Estimated by a model fitted to DFT

Task: estimate the ML-estimated DFT (r2SCAN) result for interstitial Ti (Ti_i) diffusion in β-silicon nitride in P63/m (q=0).
Answer: migration barrier 0.62 eV

Task: estimate the estimated hybrid DFT (HSE06) result for interstitial B (B_i) diffusion in bixbyite yttrium oxide in Ia-3 (q=-1).
Answer: migration barrier 1.9 eV

Task: estimate the estimated DFT (r2SCAN) result for the N–vacancy pair moving on the O sublattice in tetragonal strontium titanate in I4/mcm (q=+3).
Answer: migration barrier 1.08 eV

Q: What does surrogate DFT (r2SCAN) give for S migration by the interstitial mechanism in SiO2 in P3221 (α-quartz, charge +1)?
A: The migration barrier is 0.68 eV.